# Values estimated by a neural network (not calculations)

formula & symmetry & system & theory & remark & result \\
\hline
Bi$_3$La$_3$O$_{18}$Ra$_2$Sr$_4$ & P$\bar{1}$, no. 2 & - & ML-r2SCAN & - & shear modulus 50 GPa \\
glassy Si$_{33}$Mg$_{4.9}$O$_{44}$N$_{18}$ & - & - & ML-r2SCAN & a learned potential made the glass & formation energy -2.29 eV/atom \\
Zn4SeTe3 & P-1 & Zn vacancy & ML-r2SCAN+rVV10 with HSE06 band edges & further charges may be stable & transition level above valence band (0/-1) 0.20 eV \\
(110) gold surface & Fm$\bar{3}$m, no. 225 & - & ML-r2SCAN+rVV10 & - & surface energy 1.30 J/m² \\
Ir(001) on NaF(001) (rock salt structure) & - & - & ML-r2SCAN+rVV10 with HSE06 band edges & - & electron barrier 4.92 eV \\
LaO(NO3) & R32 & interstitial La & ML-HSE06 & further charges may be stable & transition level above valence band (+1/0) 3.17 eV \\
O$_8$P$_2$SrTe & P2$_1$/c, no. 14 & fluorine incorporated on the oxygen sublattice, growth conditions giving the lowest defect formation energy & ML-r2SCAN with HSE06 band edges & further charges may be stable & formation energy with Fermi level in mid gap 0.89 eV \\
Zn3MnFe8O16 & R3m & - & ML-r2SCAN+U+rVV10 & - & shear modulus 70 GPa \\
Au$_{64}$CuZn$_7$ & Immm, no. 71 & - & ML-r2SCAN & - & energy of formation -0.05 eV per atom \\
Sr7Mo4O19 & C2/m & (40-1) surface & ML-r2SCAN+rVV10 & - & ionization potential 6.10 eV \\
glassy Ge-Te-Se-Ga (25 at.% Te, 11 at.% Se and 10 at.% Ga, balance Ge) & - & - & ML-r2SCAN+D3 & a learned potential made the glass & formation energy -0.06 eV/atom \\
Al$_3$As$_2$Fr$_3$La$_2$O$_{14}$ & P2$_1$/m, no. 11 & - & ML-r2SCAN & - & mean lattice thermal conductivity with one isotope of each element at 300 K by the Boltzmann equation in r2SCAN 1.40 W/(m K) \\
gadolinium pyrosilicate & P4$_1$2$_1$2, no. 92 & nitrogen incorporated on the oxygen sublattice & an ML model of the study of a defect (r2SCAN, against HSE06's band edges) & further charges may be stable & defect's formation energy in mid-gap, under the growth that favours it 1.37 eV \\
lutetium niobate & C2/c, no. 15 & titanium incorporated on the niobium sublattice & ML-DD-RSH-CAM & further charges may be stable & transition level above valence band (+1/0) 1.36 eV \\
Zr$_5$Ge$_3$ in contact with CdS(0001) & - & - & ML-r2SCAN & - & interface energy -0.83 J/m² \\
Au2B & Pnnm & - & ML-r2SCAN, quasi-harmonic to first order & - & mean linear thermal expansion at 300 K by r2SCAN 13.0 10⁻⁶/K \\
AgGeTb & Pnma, no. 62 & - & ML-r2SCAN & - & energy of formation -0.70 eV per atom \\
a-SiO$_2$/a-HfO$_2$ heterostructure with a ternary oxide interlayer of 75 cation% Tb and 25 cation% La & - & - & ML-r2SCAN & a learned potential made the glass; this method failed a lab check; the HfO2 is largely crystalline & threshold shift -0.477 V \\
1L-GaS on an AuIn$_2$(111) electrode & - & - & ML-r2SCAN+rVV10 with HSE06 band edges & this method failed a lab check & electron barrier 0.60 eV \\
F$_4$MnTl$_2$ & I4/mmm, no. 139 & - & ML-r2SCAN+rVV10 & - & energy of formation -2.35 eV per atom \\
amorphous SiO2/HfO2 with an oxide layer of 75% In and 25% Ga & - & - & ML-r2SCAN & a learned potential made the glass; this method failed a lab check; the HfO2 is largely crystalline & threshold shift -0.109 V \\
CaHI$_6$Na$_3$ & Amm2, no. 38 & - & ML-r2SCAN+rVV10, without spin-orbit coupling, averaged at 300 K, over all directions & - & mean hole mass 1.80 mₑ \\
Ca$_2$GaO$_6$Ta & Fm$\bar{3}$m, no. 225 & - & ML-HSE06 & - & electronic permittivity 3.95 \\
film of Cu$_3$Al(100) on LaNbO$_4$(22$\bar{1}$) & - & - & ML-r2SCAN+rVV10 with HSE06 band edges & this method failed a lab check & electron barrier 1.34 eV \\
KNaCuP & Pmmn & (010) surface & ML-r2SCAN & - & ionization potential 1.64 eV \\
amorphous Zr81Al7Y8B4 oxide & - & - & ML-r2SCAN+rVV10 & a learned potential made the glass & Young's modulus 137 GPa \\
(100) Ag$_2$NaO$_{12}$Pt$_3$Rh$_3$ surface & C2/m, no. 12 & from the bulk band edges & ML-HSE06 & - & ionization potential 4.79 eV \\
glassy yttrium zirconium oxide (Y$_{0.71}$Zr$_{0.29}$O$_{1.645}$) & - & - & ML-r2SCAN & a learned potential made the glass & static dielectric constant 20.1 \\
LiAl5S8 & F-43m & S migration by the vacancy mechanism, charge: -2, path: the easiest & ML-HSE06 on a learned potential's paths & - & migration barrier 1.28 eV \\
Co$_2$MgNb$_3$ & P4/mmm, no. 123 & Mg_Nb + Nb_Mg antisite pair, charge: 0 & ML-r2SCAN & - & energy to exchange two nearby atoms 0.61 eV \\
(11$\bar{2}$0) Po$_3$Zr$_2$ surface & R$\bar{3}$, no. 148 & - & ML-r2SCAN & - & surface energy 0.53 J/m² \\
In0.0625Al0.75Ga0.1875N/Mg0.125Zn0.875O on ZnO(10−10) & - & - & ML-HSE06+SOC & this method failed a lab check & electron barrier from the first layer into the second -0.74 eV \\